{"compound": "indium triphosphide deposited on 4H-SiC(0001)", "method": "ML-r²SCAN with HSE06 band edges", "remark": "this method failed a lab check", "n-type Schottky barrier [eV]": 0.8}
{"compound": "yttrium monoselenide deposited on Ga2AsSb(110)", "method": "ML-r²SCAN with HSE06 band edges", "remark": "this method failed a lab check", "n-type Schottky barrier [eV]": 0.3}
{"compound": "ditantalum silicide deposited on β-Ga2O3(001)", "method": "ML-r²SCAN with HSE06 band edges", "remark": "this method failed a lab check", "n-type Schottky barrier [eV]": 0.1}
{"compound": "LaCu2 deposited on gallium antimonide (001)", "method": "ML-r²SCAN with HSE06 band edges", "remark": "this method failed a lab check", "n-type Schottky barrier [eV]": 0.1}
{"compound": "RhSn deposited on gallium nitride (10-10)", "method": "ML-r²SCAN with HSE06 band edges", "remark": "this method failed a lab check", "n-type Schottky barrier [eV]": 1.3}
{"compound": "ZrOs on ZnO(000-1)", "method": "ML-r²SCAN with HSE06 band edges", "remark": "this method failed a lab check", "n-type Schottky barrier [eV]": 0.2}
{"compound": "YGa on In2AsP(001)", "method": "ML-r²SCAN with HSE06 band edges", "remark": "this method failed a lab check", "n-type Schottky barrier [eV]": -0.3}
{"compound": "titanium phosphide deposited on zinc oxide (000-1)", "method": "ML-r²SCAN with HSE06 band edges", "remark": "this method failed a lab check", "n-type Schottky barrier [eV]": 0.0}
{"compound": "AuGa deposited on c-BN(001)", "method": "ML-r²SCAN with HSE06 band edges", "remark": "this method failed a lab check", "n-type Schottky barrier [eV]": 3.2}
{"compound": "dicobalt silicide deposited on silicon(110), with Mo segregated at the interface", "method": "ML-r²SCAN with HSE06 band edges", "remark": "this method failed a lab check", "n-type Schottky barrier [eV]": 0.5}
{"compound": "VSn2 on Ge(110)", "method": "ML-r²SCAN with HSE06 band edges", "remark": "this method failed a lab check", "n-type Schottky barrier [eV]": 0.7}
{"compound": "PtGa2 on AlN(10-10)", "method": "ML-r²SCAN with HSE06 band edges", "remark": "this method failed a lab check", "n-type Schottky barrier [eV]": 3.0}
{"compound": "vanadium aluminum carbide deposited on indium arsenide (001)", "method": "ML-r²SCAN with HSE06 band edges", "remark": "this method failed a lab check", "n-type Schottky barrier [eV]": -0.5}
{"compound": "Hf2Ga3 on AlAs(110)", "method": "ML-r²SCAN with HSE06 band edges", "remark": "this method failed a lab check", "n-type Schottky barrier [eV]": 0.8}
{"compound": "Al on diamond(110)", "method": "ML-r²SCAN with HSE06 band edges", "remark": "this method failed a lab check", "n-type Schottky barrier [eV]": 4.4}
{"compound": "NiZn deposited on β-Ga2O3(-201)", "method": "ML-r²SCAN with HSE06 band edges", "remark": "this method failed a lab check", "n-type Schottky barrier [eV]": 0.4}